Estimated by a model fitted to DFT

Ir(100) [Fm-3m] with a Ru(10-11) [P6_3/mmc] overlayer; ML-r²SCAN+rVV10; work of separation: 5.93 J/m²
CuGaS2(103) [I-42d] with a ZnS(110) [F-43m] overlayer; ML-r²SCAN+rVV10; work of separation: 0.45 J/m²
Ti5Al2C3(0001) [R-3m] with a Mo(111) [Im-3m] overlayer; ML-r²SCAN+rVV10; work of separation: 4.07 J/m²
ZnO(10-10) [P6_3mc] with a SrAg5(11-21) [P6/mmm] overlayer; ML-r²SCAN+rVV10 (remark: this method failed a lab check: work of separation); work of separation: 1.48 J/m²
Ag(111)/Mo-ended Mo3Si(110) interface; ML-r²SCAN+rVV10 (remark: this method has passed no lab check, and failed one on pairs that react); work of separation: 2.71 J/m²
Ti5Si3(10-10) [P6_3/mcm] with a MoB2(10-14) [R-3m] overlayer; ML-r²SCAN+rVV10; work of separation: 4.03 J/m²
Ir(111) on YPO4(100) (zircon structure); ML-r²SCAN+rVV10 (remark: this method failed a lab check: a work of adhesion's change between two substrates); work of separation: 0.84 J/m²
MgB4(101) [Pnma] with a TbNiSb(110) [F-43m] overlayer; ML-r²SCAN+rVV10; work of separation: 2.06 J/m²